Source of all values: a machine-learned model estimating the named method's output, not calculations or measurements. Some random noise has been added.

The surrogate DFT (r2SCAN) result for the bulk-to-interface transfer energy (dopant energy at the best interface site minus that in the semiconductor) of interstitial S at the interface of LaIr₅ on Si(111) (remark: an idealized interface) is -1.36 eV.
The best-site segregation energy (interface minus semiconductor interior) obtained with surrogate DFT (r2SCAN) for interstitial Nb at the interface of Ge(100) with an overlayer of Cu (fcc) (remark: an idealized interface) is about -1.9 eV.
For the energy of segregation (dopant at the optimal interface site minus dopant in the semiconductor) of the Mn_i defect in the interfacial region of HfGe₂/Ge(100) (remark: an idealized interface), surrogate DFT (r2SCAN) yields about -2.9 eV.
Surrogate DFT (r2SCAN) | the NiP₃ (relaxed from COD 1526484)/Si(110) interface with C at a site normally held by Si (remark: an idealized interface) | solute segregation energy (energy with the dopant at its preferred interface site less that with it in the semiconductor) | 0.32 eV
For a system consisting of Ti₃Au on Si(100) with one Cl atom in an interstitial position at the interface (remark: an idealized interface), the surrogate DFT (r2SCAN) bulk-to-interface transfer energy (dopant energy at the best interface site minus that in the semiconductor) is -3.9 eV.
Surrogate DFT (r2SCAN) segregation energy (dopant energy at the best interface site minus that inside the semiconductor) for the B_i defect at the interface between YSi and SiGe(110) (remark: an idealized interface): about -1.3 eV.
Surrogate DFT (r2SCAN) puts the dopant segregation energy (positive if the dopant prefers the semiconductor interior to every interface site) for a substitutional S atom located at the Si(111)/ErAu (relaxed from COD 1510124) boundary (remark: an idealized interface) at -2.5 eV.
Surrogate DFT (r2SCAN) | a substitutional Mg atom at the boundary between Ge(100) and a film of GdSi (remark: an idealized interface) | minimum segregation energy (interface minus semiconductor interior, at the most favourable site) | -1.6 eV
Estimated segregation energy (minimum dopant energy over interface sites minus its energy within the semiconductor) for Sc at an interstitial site at the interface of Si(110) with an overlayer of Ta₃Au (remark: an idealized interface) (surrogate DFT (r2SCAN)): -3.81 eV.
The surrogate DFT (r2SCAN) data give the segregation energy (dopant energy at the best interface site minus that inside the semiconductor) for C occupying one Si site at the Ni₃Ge/SiGe(100) interface (remark: an idealized interface) as -0.5 eV.
With the surrogate DFT (r2SCAN) functional, the segregation energy per dopant atom for C on a host lattice site where HfGe₂ (C49) meets Si(110) (remark: an idealized interface) works out to about -1.0 eV.
In the case of one Co atom in an interstitial position at the buried interface of ErZn₁₂-covered SiGe(110) (remark: an idealized interface), the segregation energy per atom (most stable interface position minus a position inside the semiconductor) from surrogate DFT (r2SCAN) is -1.2 eV.
Surrogate DFT (r2SCAN) predicts the best-site segregation energy (interface minus semiconductor interior) for a single Ta interstitial at the boundary between Si(111) and a film of CrGe (remark: an idealized interface) to be -1.86 eV.
The short answer is that the surrogate DFT (r2SCAN) segregation energy per dopant atom for Ga occupying one Si site at the interface of Si(100) with an overlayer of Zn (remark: an idealized interface) is -1.1 eV.
For F at an interstitial site at the junction of TaN and Ge(111) (remark: an idealized interface), we find the surrogate DFT (r2SCAN) bulk-to-interface transfer energy (dopant energy at the best interface site minus that in the semiconductor) to be 0.0 eV.
In the case of the BaGe₆/Si(110) interface with the F_i defect (remark: an idealized interface), the segregation energy (final minus initial energy as the dopant leaves the semiconductor interior for the best interface site) from surrogate DFT (r2SCAN) is -2.5 eV.
Property: segregation energy (minimum dopant energy over interface sites minus its energy within the semiconductor); system: Sn at a site normally held by Ge at the interface of Ge(100) with an overlayer of Mo₃Ge (remark: an idealized interface); surrogate DFT (r2SCAN) value: about -0.38 eV.
For a substitutional N atom at the buried interface of Mo₃Si-covered Ge(111) (remark: an idealized interface), the segregation energy per atom (most stable interface position minus a position inside the semiconductor) at the surrogate DFT (r2SCAN) level of theory is -2.83 eV.
